All values below are estimates from a machine-learned model of what the named method would give, not calculations or measurements. Some random noise has been added.

Evaluating the binding energy E$_b$ (energy cost of separating the pair) for neutral defects for Se on the O site next to an interstitial Au atom in quartz-type germanium(IV) oxide with ML-HSE06 gives 0.06 eV.
Within ML-r²SCAN, the relaxed interfacial work of separation for the interface between V (110) and LaInO3 (100) (orthorhombic perovskite type) containing 0.81 ML of C (remark: not checked against measurements) comes to 0.84 J/m2.
Here the separation energy per unit area (after relaxation, impurity kept on the side that minimizes the energy) for the interface between Ta (110) and TiO2-terminated SrTiO3 (001) (cubic perovskite type) containing 0.15 ML of Cl (remark: not checked against measurements) is given by ML-r²SCAN as 0.7 J/m2.
In the case of the complex formed by a Se dopant on an As site and a Ru dopant on an In site in CuAu-type In0.5Ga0.5As (chemically ordered alloy), the pairing energy (neutral pair from neutral constituents, isolated defects minus complex) from ML-HSE06 is 0.1 eV.
For a film of Pd (111) on IrO2 (101) (rutile type) with H at 7.1 atoms per nm² at the interface (remark: this method has passed no lab check, and failed one on pairs that react), we find the ML-r²SCAN+rVV10 relaxed film-substrate work of separation to be 1.8 J/m2.
Going by ML-r²SCAN+rVV10, the work of adhesion (energy per area to part the interface into relaxed surfaces, leaving the impurity where the energy is lower) for the Sn (100)/Al-terminated V2AlC (0001) (211 MAX type) boundary decorated with Si at a dose of 2.6e14 cm^-2 (remark: this method has passed no lab check, and failed one on pairs that react) should be 1.5 J/m2.
